Machine-learning estimates for materials that may not exist (not first-principles results).

Crystal & Symmetry & System & Method & Remark & Result \\
\hline
AgMg$_6$Pt$_2$ & P$\bar{3}$m1, no. 164 & - & ML-r²SCAN & - & interband contribution to ε$_2$ at 3 eV 7.61 \\
La$_2$O$_2$PSbZn$_2$ & P4mm, no. 99 & at 300 K & ML-r²SCAN & - & thermal-conductivity-weighted median phonon group velocity 2.21 km/s \\
HfMo$_3$O$_3$V$_4$W & P3m1, no. 156 & - & ML-r²SCAN & - & interband contribution to ε$_2$ at 1 eV 39.3 \\
Ba$_5$Mg$_5$Se$_{30}$Sn$_6$Ti$_4$ & P1, no. 1 & - & ML-r2SCAN shifted to the HSE06 gap & - & ideal solar cell efficiency for a 0.5 μm thick absorber with direct absorption only 23.8 % \\
HfSn$_4$ & I4/mmm, no. 139 & - & ML-r²SCAN & - & interband contribution to ε$_2$ at 0.75 eV 64 \\
CdPo$_2$Rb$_2$Se$_2$Si & C2, no. 5 & at 300 K & ML-r²SCAN & - & heat-capacity-weighted relative anharmonic linewidth (% of phonon frequency) 5.15 \\
CuNi$_4$PdPt$_4$S$_{10}$ & P4$_2$/mmc, no. 131 & - & ML-r²SCAN & - & vibrational free energy F$_{vib}$ at T = 600 K -106 meV/atom \\
chalcopyrite BeP$_2$Sn & - & at 300 K & ML-r2SCAN+rVV10 & - & frequency below which phonons contribute 90% of κ$_L$ 118 cm^-1 \\
C$_7$H$_{13}$Cl$_2$In$_3$O$_2$ & P2$_1$, no. 4 & - & ML-r2SCAN+SOC & - & conduction-band spin splitting Δ$_c$ 0.1 meV \\
YIn & Cmcm & - & ML-r²SCAN & - & 11 component of the elastic stiffness tensor in Voigt notation 102 GPa \\
cubic TaC(100)/monoclinic AlNbO$_4$(110) & - & - & ML-r2SCAN+rVV10 & - & minimum atom–atom distance between film and substrate 2.10 Å \\
C$_2$Dy$_4$PSn & P$\bar{6}$m2, no. 187 & - & ML-r²SCAN & - & elastic modulus (E) 140 GPa \\
Ge$_3$TaTm & P6$_3$/mmc, no. 194 & - & ML-r²SCAN & - & imaginary part of the dielectric function at 633 nm 22.2 \\
Cl$_6$Na$_2$RbSb & Cm, no. 8 & - & ML-r2SCAN+rVV10 & - & ΔE$_f$ with SOC -1.74 eV atom⁻¹ \\
Ce$_3$Mo$_5$N$_8$ & R$\bar{3}$m, no. 166 & - & ML-r²SCAN & - & 33 component of the elastic stiffness tensor in Voigt notation 426 GPa \\
Au$_3$Ge$_2$Ta$_4$Y$_3$ & R$\bar{3}$m, no. 166 & - & ML-r²SCAN & - & σ$_{abs}$/V for a small spherical nanoparticle in water at λ = 400–700 nm 14.3 μm²/μm³ \\
CoIr & P$\bar{3}$m1, no. 164 & - & ML-r²SCAN & - & K/μ 1.92 \\
N$_6$Sc$_8$Th & R$\bar{3}$, no. 148 & - & ML-r²SCAN & - & density of states at the Fermi level 0.372 per eV per atom \\
AlLaMg$_2$Zn & Cmmm, no. 65 & - & ML-r²SCAN & - & ε$_1$ at 633 nm -8.9 \\
Ag$_3$CoInIr$_6$Sc$_3$ & Amm2, no. 38 & - & ML-r²SCAN & - & ε$_1$ at 633 nm -2.1 \\
LiS$_4$Sb$_2$TeY & C2, no. 5 & - & ML-r2SCAN+rVV10 & - & Poisson coefficient 0.260 \\
AgGaSTe & Cc, no. 9 & Ge at the Ga position & ML-r2SCAN+rVV10, against HSE06's band edges & - & depth of the deepest CTL from the closest band edge 0.439 eV \\
Pb5Zr4CO15 & Cm & Pb on Zr's site, in the growth that favours it most & ML-r2SCAN with HSE06 band edges & further charges may be stable & formation energy in the 0 charge state with the Fermi level at the valence band maximum 0.83 eV \\
La5InGa5 & P-6m2 & - & ML-r²SCAN & - & reflectance at a wavelength of 450 nm 56.6 % \\
Ba$_3$Cl$_5$Sc & P6$_3$/mcm, no. 193 & - & ML-r2SCAN+rVV10 & - & reflectance dip wavelength 460 nm \\
Ca12Pd5Cu & C2/m & - & ML-r2SCAN+rVV10 & - & cohesive energy E$_c$ 3.37 eV atom⁻¹ \\
NbTiCo & Imma & - & ML-r²SCAN & - & magnon band width 98 meV \\
Ba2Mg3Si4 & C2/m & - & ML-r²SCAN & - & vibrational free energy F$_{vib}$ at T = 200 K 16.6 meV/atom \\
S$_6$ScVY$_2$ & P2$_1$/c, no. 14 & at 300 K & ML-r²SCAN & - & phonon thermal conductivity 2.54 W m-1 K-1 \\
B$_6$Ni$_{20}$Sn$_3$ & Fm$\bar{3}$m, no. 225 & - & ML-r²SCAN & - & SOC-corrected cohesive energy 5.00 eV atom⁻¹ \\
Cd$_2$MgS$_3$ & Cmcm, no. 63 & - & ML-r²SCAN & - & birefringence δ 0.039 \\
GeMoTi & Pmmn, no. 59 & - & ML-r²SCAN & - & interband contribution to ε$_2$ at 2 eV 25.5 \\